Properties predicted by machine learning for real and hypothetical materials (not calculations).

Compound & Symmetry & Theory & Incompressibility [GPa] \\
\hline
Sc2CoRhGe2 & P63/mcm & ML-r²SCAN & 129 \\
Mn3CoC2 & P-4m2 & ML-r²SCAN & 174 \\
Am2NiIrO6 & C2/m & ML-r2SCAN+U & 172 \\
Co$_{9}$Ta$_{2}$HfB$_{12}$ & P$\bar{4}$2m & ML-r²SCAN & 290 \\
V$_{2}$NbTaSr$_{2}$O$_{12}$ & P1 & ML-r²SCAN & 98 \\
ZnHgNI & Pna2$_{1}$ & ML-r2SCAN+rVV10 & 42.2 \\
ZnMnIn4O8 & P1 & ML-r2SCAN+U+rVV10 & 162 \\
Nb$_{2}$Ti & P2$_{1}$/m & ML-GGA-PBEsol & 160 \\